# Machine-learning estimates for known or invented materials

[ML-r²SCAN+rVV10] spinel-structured ZnAl₂O₄(001) covered by Pb(001) (remark: this method failed a lab check): work of separation = 0.41 J/m²
[ML-r2SCAN] Co1 Ru1 Sc2(112̄0) slab (No. 166): surface energy = 1.91 J/m2
[ML-r²SCAN+rVV10] Cs2Cd3Te4 (Pnma), Cs and Te on each other's sites, charge: 0: energy to exchange two nearby atoms = 2.95 eV
[ML-r²SCAN+rVV10] C₁₀H₈N₂O₄Ga (No. 2): mean electron effective mass = 9.1 m_e
[ML-r²SCAN+rVV10] Bi2 I6 Sb1 Te2 Tl1(001) slab (No. 5): ionization energy = 5.80 eV
[ML-r2SCAN] Fe5Ir7 (P21): plasma frequency = 2.50 eV
[ML-r2SCAN] Ho1 Te1 (No. 194), Te_Ho + Ho_Te antisite pair, charge: 0: energy to exchange two nearby atoms = 5.90 eV
[ML-r²SCAN+rVV10 with HSE06 band edges] litharge-structured PbO(001) covered by Bi(0001): electron barrier = 1.07 eV